Surrogate-model predictions

the Pb (001)/Nb2O5 (110) interface was studied in ML-predicted r2SCAN+rVV10 (remark: this method failed a lab check: a work of adhesion's change between two substrates), where its ideal work of separation equals 0.5 J/m^2.
a K2Se3 (110) [Cmc21]/YNbO4 (22-1) [C2/c] stack was studied in ML-predicted r2SCAN+rVV10, where its ideal work of separation equals 0.7 J/m^2.
Within ML-predicted r2SCAN+rVV10, a TaSb2 (001) [C2/m]/Pt (100) [Fm-3m] stack is found to have an ideal work of separation of 4.6 J/m^2.
Within ML-predicted r2SCAN+rVV10, a VRh3 (100) [Pm-3m]/CrB (021) [Cmcm] stack is found to have an ideal work of separation of 7.3 J/m^2.
Within ML-predicted r2SCAN+rVV10, a NbO (100) [Pm-3m]/LaOF (101) [P4/nmm] stack (remark: this method failed a lab check: work of separation) is found to have an ideal work of separation of 1.1 J/m^2.
a LaSF (101) [P4/nmm]/ZrCl2 (0001) [R3m] stack was studied in ML-predicted r2SCAN+rVV10, where its ideal work of separation equals 0.2 J/m^2.
Within ML-predicted r2SCAN+rVV10, a LaCu2 (0001) [P6/mmm]/Ti3Al (0001) [P63/mmc] stack is found to have an ideal work of separation of 3.4 J/m^2.
a Cr5B3 (001) [I4/mcm]/LaMg3 (100) [Fm-3m] stack was studied in ML-predicted r2SCAN+rVV10, where its ideal work of separation equals 3.1 J/m^2.
Within ML-predicted r2SCAN+rVV10, P63/mcm Y5Ge3(10-10) on I-4 BPO4(100) (remark: this method failed a lab check: work of separation) is found to have an ideal work of separation of 1.4 J/m^2.
Within ML-predicted r2SCAN+rVV10, a Ta (110) [Im-3m]/BaAg2 (011) [Imma] stack is found to have an ideal work of separation of 1.9 J/m^2.
a MoSi2 (110) [I4/mmm]/WC (10-11) [P-6m2] stack was studied in ML-predicted r2SCAN+rVV10, where its ideal work of separation equals 4.5 J/m^2.
Within ML-predicted r2SCAN+rVV10, a TiAl (101) [P4/mmm]/K2SO4 (100) [Pnma] stack (remark: this method failed a lab check: work of separation) is found to have an ideal work of separation of 0.7 J/m^2.
a FeSe2 (101) [Pnnm]/SiSe2 (110) [Ibam] stack was studied in ML-predicted r2SCAN+rVV10, where its ideal work of separation equals 0.3 J/m^2.
Within ML-predicted r2SCAN+rVV10, a BaAgSb (10-10) [P63/mmc]/Ag2GeO3 (010) [P212121] stack is found to have an ideal work of separation of 2 J/m^2.
an YH2 (111) [Fm-3m]/ZrO2 (110) [P21/c] stack was studied in ML-predicted r2SCAN+rVV10 (remark: this method failed a lab check: work of separation), where its ideal work of separation equals 1.1 J/m^2.
Within ML-predicted r2SCAN+rVV10, a NiMnSb (100) [F-43m]/Cu (111) [Fm-3m] stack is found to have an ideal work of separation of 2.7 J/m^2.
an Y4C5 (110) [Pbam]/SrCaSn (100) [Pnma] stack was studied in ML-predicted r2SCAN+rVV10 (remark: this method failed a lab check: work of separation), where its ideal work of separation equals 1.2 J/m^2.
Within ML-predicted r2SCAN+rVV10, a ZrRu (110) [Pm-3m]/Si (100) [Fd-3m] stack (remark: this method failed a lab check: work of separation) is found to have an ideal work of separation of 3.5 J/m^2.
a ZrGe2 (010) [Cmcm]/BaSnF6 (10-10) [R-3] stack was studied in ML-predicted r2SCAN+rVV10 (remark: this method failed a lab check: work of separation), where its ideal work of separation equals 1.9 J/m^2.
an InGaSb2 (100) [P-4m2] [zincblende (110)]/K2S (110) [Fm-3m] stack was studied in ML-predicted r2SCAN+rVV10, where its ideal work of separation equals 0.5 J/m^2.
Within ML-predicted r2SCAN+rVV10, P63/mmc Pr(0001) on Fm-3m Ni(100) is found to have an ideal work of separation of 3.4 J/m^2.
Within ML-predicted r2SCAN+rVV10, an YMg (100) [Pm-3m]/Ni3Sn4 (001) [C2/m] stack is found to have an ideal work of separation of 2.5 J/m^2.
a TiB2 (10-11) [P6/mmm]/GaSb (111)A [F-43m] stack was studied in ML-predicted r2SCAN+rVV10 (remark: this method failed a lab check: work of separation), where its ideal work of separation equals 1.6 J/m^2.
Within ML-predicted r2SCAN+rVV10, P63/mmc AuSn(0001) on Cmcm Pd3S(001) is found to have an ideal work of separation of 2.4 J/m^2.
Within ML-predicted r2SCAN+rVV10, the Ti (0001)/rutile-type TiO2 (110) interface (remark: this method failed a lab check: a work of adhesion's change between two substrates) is found to have an ideal work of separation of 3.8 J/m^2.
a TmTl (111) [Pm-3m]/In (101) [I4/mmm] stack was studied in ML-predicted r2SCAN+rVV10, where its ideal work of separation equals 1.8 J/m^2.
a CuS (0001) [P63/mmc]/Na3As (10-10) [P63/mmc] stack was studied in ML-predicted r2SCAN+rVV10 (remark: this method failed a lab check: work of separation), where its ideal work of separation equals 0.9 J/m^2.
a W (100) [Im-3m]/CoGe (100) [C2/m] stack was studied in ML-predicted r2SCAN+rVV10, where its ideal work of separation equals 4.3 J/m^2.
Within ML-predicted r2SCAN+rVV10, a TiAl3 (112) [I4/mmm]/NbIr3 (110) [Pm-3m] stack is found to have an ideal work of separation of 5.1 J/m^2.
Within ML-predicted r2SCAN+rVV10, P4/mmm TiAlN2(110) [rock salt (100)] on Pnma CoB(110) is found to have an ideal work of separation of 2.7 J/m^2.
a 6H SiC (0001)A/MgCl2 (0001) [P-3m1] stack was studied in ML-predicted r2SCAN+rVV10, where its ideal work of separation equals 0.2 J/m^2.
a TaP (103) [I41md]/NiSi2 (110) [Fm-3m] stack was studied in ML-predicted r2SCAN+rVV10, where its ideal work of separation equals 1.8 J/m^2.